Estimated by a model fitted to DFT

{"formula": "SrNbO₃(100) with a Pd₃Te₂(010) overlayer", "xc": "estimated r2SCAN+rVV10", "work of separation [J/m²]": 1.9}
{"formula": "Au(111) with a Pd₃B(001) overlayer", "xc": "estimated r2SCAN+rVV10", "work of separation [J/m²]": 2.47}
{"formula": "ZnO(101̄0) with a Rh(100) overlayer", "xc": "estimated r2SCAN+rVV10", "remark": "this method failed a lab check: work of separation", "work of separation [J/m²]": 2.24}
{"formula": "Fdd2 PtF4(110) on Fm-3m Ar(111)", "xc": "estimated r2SCAN+rVV10", "work of separation [J/m²]": 0.13}
{"formula": "LaCuO₂(112̄0) with a RuSi(100) overlayer", "xc": "estimated r2SCAN+rVV10", "work of separation [J/m²]": 1.3}
{"formula": "ZrSi₂(021) with a NbAs₂(001) overlayer", "xc": "estimated r2SCAN+rVV10", "work of separation [J/m²]": 2.64}
{"formula": "LaSn₃(111) with a TaO₂(110) overlayer", "xc": "estimated r2SCAN+rVV10", "work of separation [J/m²]": 1.2}
{"formula": "Zr₃Ge(100) with a HfSiS(001) overlayer", "xc": "estimated r2SCAN+rVV10", "work of separation [J/m²]": 1.81}
{"formula": "Ta₂O₅(100) with a Na₂O(110) overlayer", "xc": "estimated r2SCAN+rVV10", "work of separation [J/m²]": 1.21}
{"formula": "Sr₂B₂O₅(001) with an Y₂MoO₆(010) overlayer", "xc": "estimated r2SCAN+rVV10", "work of separation [J/m²]": 1.14}
{"formula": "hexagonal Co(0001) with a NiMnSb(100) overlayer", "xc": "estimated r2SCAN+rVV10", "work of separation [J/m²]": 3.59}
{"formula": "Sr₂ZnN₂(001) with a MgSc₂S₄(100) overlayer", "xc": "estimated r2SCAN+rVV10", "work of separation [J/m²]": 0.99}
{"formula": "In(101) deposited on Ti-ended 211 MAX-structured Ti₂AlC(0001)", "xc": "estimated r2SCAN+rVV10", "remark": "this method has passed no lab check, and failed one on pairs that react", "work of separation [J/m²]": 3.16}
{"formula": "Th₃N₄(0001) with a Sr(101̄1) overlayer", "xc": "estimated r2SCAN+rVV10", "remark": "this method failed a lab check: work of separation", "work of separation [J/m²]": 1.02}
{"formula": "TbHg(111) with a DyH₂(111) overlayer", "xc": "estimated r2SCAN+rVV10", "work of separation [J/m²]": 1.63}
{"formula": "GdAlO₃(110) with a MgB₄(001) overlayer", "xc": "estimated r2SCAN+rVV10", "work of separation [J/m²]": 2.16}
{"formula": "CdO(100) with a P₂O₅(100) overlayer", "xc": "estimated r2SCAN+rVV10", "work of separation [J/m²]": 0.28}
{"formula": "Pm-3m MgPd(110) on P21/c SrNb2O6(010)", "xc": "estimated r2SCAN+rVV10", "remark": "this method failed a lab check: work of separation", "work of separation [J/m²]": 1.11}
{"formula": "CuGaSe₂(110) with a Ta(111) overlayer", "xc": "estimated r2SCAN+rVV10", "remark": "this method failed a lab check: work of separation", "work of separation [J/m²]": 2.92}
{"formula": "Ge(110) with a Fe₃Al(100) overlayer", "xc": "estimated r2SCAN+rVV10", "remark": "this method failed a lab check: work of separation", "work of separation [J/m²]": 3.07}
{"formula": "TiSe₂(0001) with an YPt₃(100) overlayer", "xc": "estimated r2SCAN+rVV10", "work of separation [J/m²]": 1.5}
{"formula": "La₂BiO₂(101) with a VIr₃(100) overlayer", "xc": "estimated r2SCAN+rVV10", "work of separation [J/m²]": 2.77}
{"formula": "P42/mnm Bi2MgO6(101) on Pnma LaCrO3(110)", "xc": "estimated r2SCAN+rVV10", "work of separation [J/m²]": 2.24}
{"formula": "NdCd(100) with a MgPd(111) overlayer", "xc": "estimated r2SCAN+rVV10", "work of separation [J/m²]": 2.8}
{"formula": "RbSmO₂(0001) with a Nb₂AlC(101̄0) overlayer", "xc": "estimated r2SCAN+rVV10", "remark": "this method failed a lab check: work of separation", "work of separation [J/m²]": 0.48}
{"formula": "ScNiBi(110) with a KErTe₂(101̄4) overlayer", "xc": "estimated r2SCAN+rVV10", "work of separation [J/m²]": 0.99}
{"formula": "Bi₂Se₃(0001) with a Pt₂Ge₃(100) overlayer", "xc": "estimated r2SCAN+rVV10", "remark": "this method failed a lab check: work of separation", "work of separation [J/m²]": 0.82}
{"formula": "NiSb₂(010) with a ScAl₃(111) overlayer", "xc": "estimated r2SCAN+rVV10", "work of separation [J/m²]": 1.56}
{"formula": "TiGa₃(001) with a HfB₁₂(100) overlayer", "xc": "estimated r2SCAN+rVV10", "work of separation [J/m²]": 3.82}
{"formula": "Pm-3m Ti3AlC(111) on Fm-3m Cu(100)", "xc": "estimated r2SCAN+rVV10", "work of separation [J/m²]": 3.95}
{"formula": "PtO₂(110) with a SrSe(100) overlayer", "xc": "estimated r2SCAN+rVV10", "work of separation [J/m²]": 1.22}
{"formula": "Cu₃Au(111) deposited on thortveitite-structured Y₂Si₂O₇(110)", "xc": "estimated r2SCAN+rVV10", "remark": "this method failed a lab check: a work of adhesion's change between two substrates", "work of separation [J/m²]": 0.94}